Estimates from a network trained on simulations for real and hypothetical materials:

| compound | theory | contact potential [eV] |
|---|---|---|
| cubic BaNbO₃(111) on a fluorite-type PtIn₂(111) substrate | ML-r2SCAN+rVV10 | -0.1 |
| δ-NbN(100) on a cubic CoSi₂(110) substrate | ML-r2SCAN+rVV10 | -1.9 |
| F-43m NiMnSb(111) on Pm-3m ZrIr3(111) | ML-r2SCAN+rVV10 | -1.0 |
| cubic Fe₃O₄(111) on an orthorhombic NiSi(111) substrate | ML-r2SCAN+rVV10 | -0.1 |
| Pm-3m YPt3(100) on Fm-3m Cu(100), fit 2 | ML-r2SCAN+rVV10 | 0.8 |
| tetragonal HfH₂(101) on a monoclinic NbSb₂(20-1) substrate | ML-r2SCAN+rVV10 | -1.0 |
| hexagonal NbN(10-10) on a cubic SrTl(100) substrate | ML-r2SCAN+rVV10 | 2.3 |
| WC-type ZrTe(10-11) on a monoclinic NbSe₃(10-1) substrate | ML-r2SCAN+rVV10 | -1.6 |
| cubic VN(100) on a hexagonal Cr₂AlC(0001) substrate | ML-r2SCAN+rVV10 | -1.0 |
| hexagonal NbSe₂(0001) on a hexagonal PtSn(10-10) substrate | ML-r2SCAN+rVV10 | 1.3 |
| rock-salt ErAs(100) on a tetragonal CrO₂(100) substrate | ML-r2SCAN+rVV10 | -2.5 |
| fcc Au(110) on a cubic TiC(100) substrate | ML-r2SCAN+rVV10 | 0.4 |